Sm2RhPd3Sc4 [P-4m2, #115] / ML-r2SCAN / unscreened plasma frequency 3.16 eV
Sc5Au4C [I4/mmm, #139] / ML-r2SCAN / unscreened plasma frequency 3.95 eV
Ti8PdCu3 [P4/mmm] / ML-r2SCAN, from the Fermi surface / average unscreened plasma frequency 3.33 eV
Te2Ag6GeV [Pmn21, #31] / ML-r2SCAN / unscreened plasma frequency 1.67 eV
La6RhAg5 [Cmmm, #65] / ML-r2SCAN / unscreened plasma frequency 3.74 eV
YMg6Zn6 [Immm, #71] / ML-r2SCAN / unscreened plasma frequency 4.89 eV
YAl5 [P6/mmm, #191] / ML-r2SCAN / unscreened plasma frequency 5.99 eV
Ca3Ni4As4 [Pmmm, #47] / ML-r2SCAN / unscreened plasma frequency 3.17 eV